Surrogate-model predictions

{"formula": "Nb₄AlC₃ (0001) [P6₃/mmc]/NiSi₂ (110) [Fm3̄m] stack", "xc": "ML-r²SCAN+rVV10", "work of separation [J/m²]": 4.1}
{"formula": "NiSi (111) [Pnma]/AuSn (0001) [P6₃/mmc] stack", "xc": "ML-r²SCAN+rVV10", "work of separation [J/m²]": 2.54}
{"formula": "VN (100) [Fm3̄m]/AgCoO₂ (0001) [P6₃/mmc] stack", "xc": "ML-r²SCAN+rVV10", "remark": "this method failed a lab check: work of separation", "work of separation [J/m²]": 1.4}
{"formula": "Au (111) [Fm3̄m]/CaGa₄O₇ (201̄) [C2/c] stack", "xc": "ML-r²SCAN+rVV10", "remark": "this method failed a lab check: work of separation", "work of separation [J/m²]": 0.69}
{"formula": "HfB₂ (101̄1) [P6/mmm]/ZnTiO₃ (0001) [R3̄] stack", "xc": "ML-r²SCAN+rVV10", "remark": "this method failed a lab check: work of separation", "work of separation [J/m²]": 1.73}
{"formula": "Im-3m W(100) on I-4 Ni3P(100)", "xc": "ML-r²SCAN+rVV10", "work of separation [J/m²]": 5.5}
{"formula": "Cmcm NiB(010) on I-4 ZnAl2Te4(100)", "xc": "ML-r²SCAN+rVV10", "remark": "this method failed a lab check: work of separation", "work of separation [J/m²]": 0.72}
{"formula": "Fm-3m PbTe(100) on P-3m1 MgCl2(0001)", "xc": "ML-r²SCAN+rVV10", "work of separation [J/m²]": 0.21}